Approximate values: calculated results with some random noise added.

Entry for the AlAs0.375P0.625/GaAs0.5625P0.4375 heterojunction, pseudomorphic on GaAs(001): approximate HSE06 with spin–orbit coupling hole barrier from the first layer into the second = about -0.92 eV.
If approximate HSE06 is used for the Al_Ga-Si_Ga associate in wurtzite gallium nitride, the resulting binding energy (positive if they attract) (between neutral defects) is about 0.0 eV.
Approximate HSE06 puts the transition level above valence band (+1/0) for the Al_B-C_N associate in h-boron nitride at 0.99 eV.
For reference, the approximate r²SCAN top of the highest hop in which the guest moves for Zn migration by the vacancy mechanism in ZrN (Fm-3m, rock-salt, on Zr's site, paired with a vacancy of Zr) (remark: The lowest form has the vacancy as far from the guest as the definition allows, so they may repel, and be kept together only by the definition) is 0.51 eV.
Here the segregation energy (from the interior of GaP) for Cu as an interstitial at the interface of GaP on Si(001) (1.69×10¹⁴ per cm²) is given by approximate r²SCAN as about -0.68 eV.
If approximate r²SCAN is used for vacancy-assisted diffusion of substitutional S on Se sites in bulk 2H-tungsten diselenide (P6_3/mmc, neutral), the resulting top of the highest hop in which the guest moves is 3.20 eV.
